Surrogate-model predictions

ML-r2SCAN+rVV10 predicts that an Y2C(0001)/PtCoO2(0001) junction has an ideal work of separation (W_sep) of 5.91 J/m2.

ML-r2SCAN+rVV10 gives a PrMg(100)/SrBr2(001) junction (remark: this method failed a lab check: work of separation) an ideal work of separation (W_sep) of 0.72 J/m2.

ML-r2SCAN+rVV10 predicts that a ZrAl3(101)/SrF2(110) junction (remark: this method failed a lab check: work of separation) has an ideal work of separation (W_sep) of 0.58 J/m2.

ML-r2SCAN+rVV10 gives Immm V3B4(001) on Fmmm Rb2P3(001) (remark: this method failed a lab check: work of separation) an ideal work of separation (W_sep) of 0.36 J/m2.